Surrogate-model predictions for known or invented materials (not calculations):

Within ML-HSE, In4Sb2S9 (P-3c1) is found to have a predicted band gap of 1.38 eV.